Crystal; Functional; Remark; n-type Schottky barrier height [eV]
P2₁/m MoTe₂(001) contact to R3̄c AlF₃(112̄0); ML-r²SCAN+rVV10 with HSE06 band edges; this method failed a lab check; 1.7
Pm-3m ErMg(100) on Fm-3m SnTe(100); ML-r²SCAN+rVV10 with HSE06 band edges; "this method failed a lab check; 4f levels left out"; 0.3
Fm3̄m InTe(110) contact to Pna2₁ CdP₂(110), coincidence cell 3; ML-r²SCAN+rVV10 with HSE06 band edges; this method failed a lab check; 1.3
P6̄m2 LiPd(101̄1) contact to Fm3̄m Li₂O(111); ML-r²SCAN+rVV10 with HSE06 band edges; this method failed a lab check; 3.3
Pm3̄n V₃Sn(100) contact to F4̄3m BAs(100); ML-r²SCAN+rVV10 with HSE06 band edges; this method failed a lab check; 1.2
P4₁2₁2 Ti₅Si₄(001) contact to Pnnm In₄Se₃(100); ML-r²SCAN+rVV10 with HSE06 band edges; this method failed a lab check; 0.1
P6₃/mmc Tl(0001) contact to P4̄m2 AlGaAs₂(100) [zincblende (110)]; ML-r²SCAN+rVV10 with HSE06 band edges; this method failed a lab check; 1.1
Fm3̄m NbC(100) contact to Pm3̄m Ca₃PN(110); ML-r²SCAN+rVV10 with HSE06 band edges; this method failed a lab check; 1.6